1. Li3Sc(BO3)2 (space group P2_1/c): ML-r2SCAN meta-GGA highest infrared-active longitudinal optical mode frequency 1429 cm-1